Properties predicted by machine learning for known or invented materials (not simulated directly).

Q: What does ML-r2SCAN give for BiInTe [P-3m1]?
A: The B0 is 17.2 GPa.

Task: estimate the ML-r2SCAN result for Cu4Ru3O10 [P21/c].
Answer: B0 206 GPa

Task: estimate the ML-r2SCAN result for NbW4 [R-3m].
Answer: B0 290 GPa

Q: What does ML-r2SCAN give for Er2Th2Mg3SiGe [Pmmm]?
A: The B0 is 65 GPa.

Task: estimate the ML-r2SCAN+D4 result for C10N2TeF6 [P-1].
Answer: B0 12.8 GPa

Q: What does ML-r2SCAN+rVV10 give for Ba2HfFeO6 [Fm-3m]?
A: The B0 is 162 GPa.

Task: estimate the ML-r2SCAN+rVV10 result for C4H12BrN [P4/nmm].
Answer: B0 14.4 GPa

Q: What does ML-r2SCAN+U give for K7Cs6Si13 [Cmcm]?
A: The B0 is 16.2 GPa.

Task: estimate the ML-r2SCAN result for InSiAs [Imm2].
Answer: B0 66 GPa

Task: estimate the ML-r2SCAN result for Fe5WRu6 [Cmmm].
Answer: B0 248 GPa

Task: estimate the ML-r2SCAN+U result for CaLaCrSnO6 [Pc].
Answer: B0 178 GPa

Task: estimate the ML-r2SCAN+U result for EuCuNi3O7 [P-6m2].
Answer: B0 165 GPa